Output of a DFT surrogate for known or invented materials:

We ran ML-r²SCAN+rVV10 on Y5BSe5 (C2/m) and found that its interband imaginary permittivity ε″ at 0.75 eV is 8.6. When LiMgTlCdIn2Cl12 (Ibca, No. 73) is calculated with ML-r²SCAN+SOC, the VB spin splitting is 0.00 meV. When Zr3In2Ga (I4mm, No. 107) is calculated with ML-DFT-r2SCAN, the net magnetic moment μ is 0.000 μB per atom. When Sr2NiPd2 (Immm, No. 71) is calculated with ML-DFT-r2SCAN, the SOC-corrected formation energy is -0.40 eV per atom. We ran ML-r²SCAN+rVV10 with HSE06 band edges on I41/a BaAu2O4(110) on P-4m2 AlInAs2(112) [zincblende (110)] and found that its conduction band offset (BaAu2O4 relative to AlInAs2) is 0.23 eV. We ran ML-r²SCAN+U on ZnMnO(PO4) (C2/c) and found that its largest phonon DOS gap is 186 cm⁻¹. We ran ML-r²SCAN+SOC on Ca3CdBr8 (R-3m, No. 166) and found that its r2SCAN gap with SOC is 3.54 eV. When MgRu8Sn2 (P4/mmm, No. 123) is calculated with ML-DFT-r2SCAN, the electronic density of states at the Fermi level N(EF) is 0.75 per eV per atom. We ran ML-r²SCAN+rVV10 on La6InTi2Te3 (C2/m) and found that its N(EF) with SOC is 0.534 per eV per atom. We ran ML-r²SCAN+rVV10 shifted to the HSE06 gap on KAgRhBr5 (C2/c) and found that its lowest photon energy with direct absorption coefficient α_dir ≥ 1 μm⁻¹ is 2.09 eV. When CaAl2Ge2O8 (P-3, No. 147) is calculated with ML-DFT-r2SCAN, the refractive index is 1.638. We ran ML-DFT-r2SCAN on Be6CuAg (Pmma, No. 51) and found that its interband imaginary permittivity ε″ at 1.25 eV is 17.3. We ran ML-r²SCAN+rVV10 on Sr2SnTeS5 (Cmc21) and found that its ħω_p,min is 0.16 eV. We ran ML-DFT-r2SCAN on CsLi2BN2 (I4/mmm, No. 139) and found that its polaron binding energy E_pol (electron) is 120 meV. We ran ML-DFT-r2SCAN on BaTaSbO6 (P-31c, No. 163) (absolute temperature 300 K) and found that its constant-volume heat capacity is 1.97 MJ/(m³ K). When SrNi2(VO4)2 (R-3, No. 148) is calculated with ML-r²SCAN+U, the bandwidth of spin-wave excitations is 15.8 meV. When RbInSi2GeS9 (I4/mmm, No. 139) is calculated with ML-DFT-r2SCAN, the Eg (r2SCAN, no SOC) is 2.32 eV. When KCa3Hf3Bi9 (R-3m, No. 166) is calculated with ML-r²SCAN+rVV10, the mean sound velocity vm is 1.65 km s⁻¹. When Zr2W4Al3C3 (C2/c, No. 15) is calculated with ML-DFT-r2SCAN, the mean sound velocity vm is 3.89 km s⁻¹. When GaTa3N6 (P2_1/m, No. 11) is calculated with ML-DFT-r2SCAN, the highest infrared-active longitudinal optical mode frequency is 879 cm⁻¹. We ran ML-r²SCAN+rVV10 on PtSnF6 (C2/m, No. 12) and found that its valence band DOS mass is 12.6 m₀. When LuSeI3Br4 (Pmmn, No. 59) is calculated with ML-DFT-r2SCAN, the ρ is 4.67 g/cm^3. We ran ML-DFT-r2SCAN on Na2SiTeO6 (R3) and found that its Young's modulus is 144 GPa. We ran ML-DFT-r2SCAN on La8RuGe2 (C2/m, No. 12) and found that its σ_abs/V for a small spherical nanoparticle in water at λ = 400–700 nm is 14.4 μm²/μm³.